Machine-learning estimates, not calculations

compound & theory & remark & work of separation [J/m²] \\
\hline
Cu$_{6}$Sn$_{5}$(001) (C2/c) on top of HoHg(100) (Pm-3m) & estimated r2SCAN+rVV10 & - & 2.76 \\
Er(0001) (P6$_{3}$/mmc) on top of ZrTe$_{2}$(0001) (P-3m1) & estimated r2SCAN+rVV10 & - & 1.9 \\
P-31m Ta2N(0001) on Fm-3m Ir(100) & estimated r2SCAN+rVV10 & - & 7.56 \\
Cd(0001) on TiSi2(001) (C54 structure) & estimated r2SCAN+rVV10 & this method has passed no lab check, and failed one on pairs that react & 1.57 \\
InBi(001) (P4/nmm) on top of TiGe$_{2}$(111) (Fddd) & estimated r2SCAN+rVV10 & - & 0.69 \\
Fm-3m K2Pt(111) on Fm-3m Li2Te(111) & estimated r2SCAN+rVV10 & - & 0.44 \\
Fm-3m K2Te(110) on F-43m BP(110) & estimated r2SCAN+rVV10 & - & 0.58 \\
Cr(100) (Im-3m) on top of Nb$_{2}$C(100) (Pnma) & estimated r2SCAN+rVV10 & - & 3.59 \\
Mg$_{3}$Sb$_{2}$(10-11) (P-3m1) on top of BaCu$_{2}$S$_{2}$(001) (Pnma) & estimated r2SCAN+rVV10 & - & 1.05 \\
Ag(110) (Fm-3m) on top of NbGa$_{3}$(101) (I4/mmm) & estimated r2SCAN+rVV10 & - & 2.2 \\
Nb$_{2}$Se(100) (C2/m) on top of PbSb$_{2}$O$_{6}$(11-20) (P-31m) & estimated r2SCAN+rVV10 & this method failed a lab check: work of separation & 2.26 \\
In(110) (I4/mmm) on top of CaTi$_{2}$O$_{4}$(021) (Cmcm) & estimated r2SCAN+rVV10 & - & 2 \\
RuAl(110) on top of Al-ended Nb$_{2}$AlC(0001) (211 MAX structure) & estimated r2SCAN+rVV10 & this method has passed no lab check, and failed one on pairs that react & 4.25 \\
TiO(20-1) (C2/m) on top of SrTe(100) (Fm-3m) & estimated r2SCAN+rVV10 & this method failed a lab check: work of separation & 0.66 \\
Sn(100) (I4$_{1}$/amd) on top of CoAl$_{2}$O$_{4}$(110) (Fd-3m) & estimated r2SCAN+rVV10 & this method failed a lab check: work of separation & 0.88 \\
Fm-3m K2Se(111) on Fm-3m ZrO2(111) & estimated r2SCAN+rVV10 & - & 0.3 \\
Ir$_{3}$Si(001) (I4/mcm) on top of Zr$_{3}$GeO$_{8}$(001) (I-42m) & estimated r2SCAN+rVV10 & this method failed a lab check: work of separation & 1.8 \\
TaN(10-10) (P-6m2) on top of ThP(100) (Fm-3m) & estimated r2SCAN+rVV10 & - & 1.69 \\
Ti$_{2}$O(10-10) (P-3m1) on top of TiN(100) (Fm-3m) & estimated r2SCAN+rVV10 & - & 3.53 \\
VP(10-10) (P6$_{3}$/mmc) on top of Hf$_{5}$Te$_{4}$(110) (I4/m) & estimated r2SCAN+rVV10 & - & 1.2 \\
Nb(110) (Im-3m) on top of SrNb$_{2}$O$_{6}$(101) (P2$_{1}$/c) & estimated r2SCAN+rVV10 & this method failed a lab check: work of separation & 2.21 \\
ScPt$_{3}$(111) (Pm-3m) on top of ScB$_{2}$(0001) (P6/mmm) & estimated r2SCAN+rVV10 & - & 4.98 \\
GaP(110) (F-43m) on top of Gd$_{2}$Sn$_{2}$O$_{7}$(110) (Fd-3m) & estimated r2SCAN+rVV10 & - & 0.88 \\
Pnma BaI2(101) on R-3c TeO3(11-20) & estimated r2SCAN+rVV10 & - & 1.03 \\